Approximate values from a learned model.

Crystal & Theory & Remark & Result \\
\hline
barium hydride bromide (001) [P4/nmm] on silicon(100) [Fd-3m] & ML-r2SCAN+rVV10 with HSE06 band edges & - & VBO (BaHBr − Si) -1.88 eV \\
I4/mmm Ba2HfS4(110) on R-3m KLaS2(0001) & ML-r2SCAN+rVV10 with HSE06 band edges & - & VBO (Ba$_2$HfS$_4$ − KLaS$_2$) -1.65 eV \\
silver gallium sulfide (101) [I-42d] on lead selenide (110) [Fm-3m], lattice match 3 & ML-r2SCAN+rVV10 with HSE06 band edges & - & VBO (AgGaS$_2$ − PbSe) -0.83 eV \\
Y$_3$GaO$_6$(110) [Cmc2$_1$] on Ga$_4$GeO$_8$(001) [C2/m] & ML-r2SCAN+rVV10 with HSE06 band edges & - & VBO (Y$_3$GaO$_6$ − Ga$_4$GeO$_8$) 0.67 eV \\
sodium oxide (111) [Fm-3m] on BaMg$_2$N$_2$(0001) [P-3m1] & ML-r2SCAN+rVV10 with HSE06 band edges & - & VBO (Na$_2$O − BaMg$_2$N$_2$) -2.00 eV \\
molybdenum disulfide (0001) [P6$_3$/mmc] on MgPdF$_6$(01-12) [R-3] & ML-r2SCAN+rVV10 with HSE06 band edges & - & VBO (MoS$_2$ − MgPdF$_6$) 3.53 eV \\
potassium zinc fluoride (100) [Pm-3m] on beryllium selenide (110) [F-43m] & ML-r2SCAN+rVV10 with HSE06 band edges & - & VBO (KZnF$_3$ − BeSe) -2.66 eV \\
Cu$_2$CdGeTe$_4$(001) [I-42m] on TmNiSb(110) [F-43m], lattice match 2 & ML-r2SCAN+rVV10 with HSE06 band edges & 4f levels left out & VBO (Cu$_2$CdGeTe$_4$ − TmNiSb) -0.29 eV \\
AgScO$_2$(01-12) [R-3m] on AlInN$_2$(010) [Pmc2$_1$] [wurtzite (10-10)] & ML-r2SCAN+rVV10 with HSE06 band edges & - & VBO (AgScO$_2$ − AlInN$_2$) -0.38 eV \\
RbHoS$_2$(0001) [R-3m] on KAgO(101) [I4/mmm] & ML-r2SCAN+rVV10 with HSE06 band edges & 4f levels left out & VBO (RbHoS$_2$ − KAgO) 0.38 eV \\
BaAu$_2$O$_4$(100) [I4$_1$/a] on InGaO$_3$(10-12) [P6$_3$/mmc] & ML-r2SCAN+rVV10 with HSE06 band edges & - & VBO (BaAu$_2$O$_4$ − InGaO$_3$) 1.10 eV \\
Fm-3m CaO(100) on R-3m Ba3V2O8(0001), fit 2 & ML-r2SCAN+rVV10 with HSE06 band edges & - & VBO (CaO − Ba$_3$V$_2$O$_8$) 1.53 eV \\